tetragonal Y₅AgTe₄ (I4/m); ML-r2SCAN+rVV10; ω_p: 1.82 eV
amorphous Mg0.7Zr0.3O1.3 on GaN; ML-r2SCAN with hybrid band edges (remark: a learned potential made the glass; this method failed a lab check); electron tunneling barrier: 1.41 eV
tetragonal Y₄Mg₂Zn₆Ga₇Si (P4̄m2); ML-DFT (r2SCAN); formation energy: -0.47 eV per atom
Zn4CdSb2Te4Se4 (Pna21), Zn vacancy, in the growth that favours it most; ML-r2SCAN+rVV10 with HSE06 band edges (remark: further charges may be stable); formation energy for E_F in the middle of the band gap: 0.40 eV
cubic MgIrPdIn (F4̄3m); ML-DFT (r2SCAN); bulk resistivity at room temperature: 7.7 micro-ohm cm
rhombohedral LiPdH₂ (R3̄m); ML-DFT (r2SCAN); shear modulus: 37.2 GPa
monoclinic Li₄Ca₃Ti₅O₁₆ (Cm); ML-HSE06, on the structure from r2SCAN+U; electronic part of the relative permittivity (ε_el): 4.31
CdSe/InₓGa₁₋ₓAs (x = 0.1875) heterostructure, strained to InSb (001); ML-HSE06 with spin–orbit coupling (remark: this method failed a lab check); valence band offset ΔE_v (positive if lower in In₀.₁₈₇₅Ga₀.₈₁₂₅As): -0.96 eV
monoclinic NiMoO₄ (nickel molybdate) (C2/m), (001) facet, from the bulk band edges; ML-hybrid DFT (HSE06); ionization potential: 8.81 eV
orthorhombic Ho₃OsB₇ (Cmcm), interstitial B (Bᵢ) diffusion, path: the easiest; ML-r2SCAN on a learned potential's paths; activation energy for migration: 0.40 eV
GaN with an amorphous Ta₀.₅Ti₀.₅O₁.₆₄N₀.₄₁ overlayer; ML-r2SCAN with hybrid band edges (remark: a learned potential made the glass; this method failed a lab check); electron tunneling barrier: 0.50 eV
amorphous Al0.8Si0.2O0.97N0.42 on GaN; ML-r2SCAN with hybrid band edges (remark: a learned potential made the glass; this method failed a lab check); electron tunneling barrier: 2.40 eV
monoclinic Ba₂LaS₃ (C2/m), (101̄) facet; ML-r2SCAN+rVV10; vacuum work function: 1.72 eV
glassy S₃₈As₃₀Si₁₈Sb₈Se₆; ML-hybrid DFT (HSE06) (remark: a learned potential made the glass); predicted bandgap without tail states: 2.38 eV
monoclinic Cs₄AcNF₁₂ (C2/c); ML-DFT (r2SCAN); electron effective mass: 18.5 m_e
GaN with an amorphous Ga₀.₇P₀.₃O₁.₈ overlayer; ML-r2SCAN with hybrid band edges (remark: a learned potential made the glass; this method failed a lab check); electron tunneling barrier: 1.77 eV
orthorhombic MgNiCo (Imma); ML-DFT (r2SCAN); bulk modulus: 130 GPa
glassy Sb₃₉Se₃₅Te₂₆; ML-r2SCAN+rVV10 (remark: a learned potential made the glass); E_form: -0.11 eV per atom
orthorhombic PdSeS (P2₁2₁2₁), temperature: 300; ML-r2SCAN+rVV10; isotopically pure average lattice thermal conductivity at 300 K (r2SCAN, BTE): 13.9 W/(m·K)
monoclinic Ba₂SrBeO₄ (C2/c); ML-r2SCAN+rVV10; hole effective mass: 2.73 m_e
tetragonal Cs₈Hg₂Ga₅VTe₁₆ (P4̄2m); ML-r2SCAN+rVV10; predicted bandgap: 0.64 eV
bcc chromium, dilute-limit Sr incorporation; ML-DFT (r2SCAN); enthalpy of solution from the pure element: 5.48 eV
BaTiSiO5 (C2/c), (110) surface; ML-DFT (r2SCAN); surface energy: 0.89 J m⁻²
In0.5Ga0.5P/Al0.0625Ga0.9375As on GaP(001); ML-HSE06 with spin–orbit coupling (remark: this method failed a lab check); valence band offset ΔE_v (positive if lower in Al₀.₀₆₂₅Ga₀.₉₃₇₅As): -0.47 eV